Q: What does an ML model of the study of adsorption in HSE06+D4 (starting from r²SCAN+rVV10's structures) give for the (40-1) facet of MnVS4 [C2/m]?
A: The energy of adsorption of CO from the D4-corrected HSE06 hybrid functional is -0.5 eV.

Q: What does ML-RPBE give for the (21-31) facet of Sr2Pt7Ge12 [P-6]?
A: The E_ads of CH3 (RPBE) is 0.4 eV.